Compound & Space group & System & Theory & Remark & Result \\
\hline
TiN (100)–ZrSe$_2$ monolayer interface & - & - & ML-r2SCAN+rVV10 & - & unrelaxed interfacial cleavage energy 1.00 J/m² \\
interface of Ge$_{0.90625}$Si$_{0.09375}$ with Ge$_{0.21875}$Si$_{0.78125}$ grown on GaAs$_{0.3125}$P$_{0.6875}$(001) & - & - & ML-HSE06 + SOC & this method failed a lab check & conduction-band edge of the second layer above that of the first layer -0.42 eV \\
As2 La1 & P2$_1$/c & Sn substituting for As & ML-r2SCAN+rVV10 with HSE06 band edges & further charges may be stable & E(0/1−) - E$_{VBM}$ 0.17 eV \\
a-AgTiGeSe (atomic ratio Ag:Ti:Ge:Se = 33:29:16:22) & - & - & ML-r2SCAN+rVV10 & a learned potential made the glass & tensile modulus 63 GPa \\
Pd7 Po2 Ti3 Zr1 & P4/mmm & - & ML-r2SCAN+D4 & - & estimated energy gap 0.00 eV \\
bilayer MgB2Cl6 & - & - & ML-r2SCAN+rVV10 & this method failed a lab check & ideal work of separation 0.145 J/m² \\
Cu2ZnSiTe2S2 & C2 & temperature: 300 & ML-r2SCAN+rVV10 & - & κ$_L$ (avg., isotopically pure, 300 K, r2SCAN-BTE) 6.1 W/m·K \\
RbErO$_2$ (10-14) on Na$_2$Se (110), fit 2 & - & - & ML-r2SCAN+rVV10 & this method failed a lab check & work of separation W$_{sep}$ 0.50 J/m² \\
interface of β-AlGa$_{0.75}$In$_{0.25}$O$_3$ with β-Ga$_{0.5}$Al$_{1.5}$O$_3$ grown on β-Ga$_2$O$_3$(010) & - & - & an ML model of a dielectric-dependent hybrid + SOC & this method failed a lab check & conduction-band edge of the second layer above that of the first layer 0.85 eV \\
SiAs9 & C2/m & - & ML-DFT (r2SCAN) & without LO-TO splitting & highest-frequency Γ mode without LO–TO splitting 405 cm⁻¹ \\
Al4 Be2 Rh1 (010) surface & Cmcm & - & ML-DFT (r2SCAN) & - & workfunction 4.14 eV \\
interface of AlAs with In$_{0.4375}$Al$_{0.1875}$Ga$_{0.375}$As grown on InP(001) & - & - & ML-HSE06 + SOC & this method failed a lab check & conduction-band edge of the second layer above that of the first layer -0.40 eV \\